Neural-network predictions for real and hypothetical materials

With ML-r²SCAN+rVV10, we obtain for CaPbMgI6 (space group P312) a valence-band hole effective mass of 1.23 m₀.

With ML-r²SCAN, we obtain for Ba2PaCrS3O3 (space group P4122) a valence-band hole effective mass of 4.1 m₀.

With ML-r²SCAN, we obtain for CeO(SeO4) (space group C2/c) a valence-band hole effective mass of 3.22 m₀.

With ML-r²SCAN, we obtain for Ba3(AsSe4)(AsO4) (space group P-1) a valence-band hole effective mass of 1.48 m₀.

Calculations on Mn3P8Se6Cl3 (space group P21) with ML-r²SCAN yield a valence-band hole effective mass of 6.5 m₀.

With ML-r²SCAN+rVV10, we obtain for Co8Se7SF8 (space group P-4) a valence-band hole effective mass of 3.6 m₀.

Calculations on NaMnAs2O7 (space group P1) with ML-r²SCAN+U yield a valence-band hole effective mass of 4.7 m₀.

With ML-r²SCAN, we obtain for Cd2Ta2O7 (space group Fd-3m) a valence-band hole effective mass of 2.34 m₀.